Estimated by a model fitted to DFT

Q: What does ML-predicted r2SCAN+rVV10 give for a trigonal Ag₂F (011̄1)/cubic InP (110) stack (remark: this method failed a lab check: work of separation)?
A: The work of interfacial separation is 1.08 J/m2.

Task: estimate the ML-predicted r2SCAN+rVV10 result for a hexagonal Hf (101̄1)/hexagonal Ti₂AlN (0001) stack.
Answer: work of interfacial separation 4.17 J/m2

Q: What does ML-predicted r2SCAN+rVV10 give for Fm-3m PrH2(111) on R3c Ag3AsS3(11-20) (remark: this method failed a lab check: work of separation)?
A: The work of interfacial separation is 1.49 J/m2.

Task: estimate the ML-predicted r2SCAN+rVV10 result for a cubic Cu (111)/tetragonal Fe₂B (101) stack.
Answer: work of interfacial separation 3.14 J/m2

Q: What does ML-predicted r2SCAN+rVV10 give for a cubic TiRe (100)/hexagonal ThNi₂ (101̄0) stack?
A: The work of interfacial separation is 5.49 J/m2.

Q: What does ML-predicted r2SCAN+rVV10 give for Cmcm HfGe2(021) on F-43m AlSb(110) (remark: this method failed a lab check: work of separation)?
A: The work of interfacial separation is 1.02 J/m2.

Task: estimate the ML-predicted r2SCAN+rVV10 result for I41md NbAs(001) on Pm-3m YB6(110).
Answer: work of interfacial separation 3.83 J/m2

Q: What does ML-predicted r2SCAN+rVV10 give for a cubic YIr₂ (110)/tetragonal NbPd₃ (101) stack?
A: The work of interfacial separation is 5.07 J/m2.

Task: estimate the ML-predicted r2SCAN+rVV10 result for an orthorhombic ScSi (111)/cubic VIr₃ (100) stack.
Answer: work of interfacial separation 4.9 J/m2

Q: What does ML-predicted r2SCAN+rVV10 give for Fd-3m Gd2Ti2O7(100) on I41/a CaWO4(001)?
A: The work of interfacial separation is 1.21 J/m2.

Task: estimate the ML-predicted r2SCAN+rVV10 result for a hexagonal Nb₃Se₄ (112̄0)/cubic LaPb₃ (111) stack.
Answer: work of interfacial separation 0.87 J/m2

Task: estimate the ML-predicted r2SCAN+rVV10 result for a cubic LaRu₂ (111)/orthorhombic BaCu₂S₂ (001) stack (remark: this method failed a lab check: work of separation).
Answer: work of interfacial separation 2.71 J/m2

Task: estimate the ML-predicted r2SCAN+rVV10 result for a cubic Nb₃Al₂C (100)/cubic BaTe (100) stack (remark: this method failed a lab check: work of separation).
Answer: work of interfacial separation 1.42 J/m2

Q: What does ML-predicted r2SCAN+rVV10 give for a hexagonal Re (0001)/hexagonal PbI₂ (0001) [4H polytype] stack (remark: this method failed a lab check: work of separation)?
A: The work of interfacial separation is 0.46 J/m2.

Q: What does ML-predicted r2SCAN+rVV10 give for a cubic TaC (100)/cubic SmRh (110) stack?
A: The work of interfacial separation is 2.56 J/m2.

Task: estimate the ML-predicted r2SCAN+rVV10 result for a tetragonal Cu₂CdGeTe₄ (001)/triclinic Fe₃Al₂Si₃ (001) stack.
Answer: work of interfacial separation 2 J/m2